Formula & Space group & Functional & Bare intraband plasma frequency ħω_p [eV] \\
\hline
ZrZn$_2$Ge & P4/mmm & ML-r2SCAN & 5.9 \\
TiNb$_2$P$_6$ & C2/m & ML-r²SCAN+rVV10 & 2.9 \\
MgHfP2 & R-3m & ML-r2SCAN & 2.4 \\
SrY$_2$TiSn$_5$Ir$_4$ & P4mm & ML-r2SCAN & 3.3 \\
Hf$_6$Au$_5$Ga & Immm & ML-r2SCAN & 4.0 \\
Ti$_3$AlGe$_2$Te$_{12}$W$_6$ & R$\bar{3}$m & ML-r2SCAN & 1.4 \\
Zr$_2$Ni$_4$ZnSb$_3$ & P$\bar{4}$m2 & ML-r2SCAN & 3.2 \\
In$_3$SrZn$_4$ & P4/mmm & ML-r2SCAN & 5.9 \\
Mg$_6$Rh$_2$Au & P$\bar{3}$m1 & ML-r2SCAN & 5.2 \\
Sr2Pd2Ta3 & Aem2 & ML-r²SCAN+rVV10 & 2.8 \\
Y4Ir4N3O & R3m & ML-r2SCAN & 3.4 \\
LiMgGeGa & F$\bar{4}$3m & ML-r2SCAN & 4.2 \\
LaPdSn$_3$ & R$\bar{3}$c & ML-r2SCAN & 3.5 \\
Mo$_2$WPt & P4/mmm & ML-r2SCAN & 5.9 \\
La2YIr4Ge3 & P-4m2 & ML-r2SCAN & 3.2 \\
Sc$_4$BiSn$_5$ & P4/mmm & ML-r2SCAN & 4.3 \\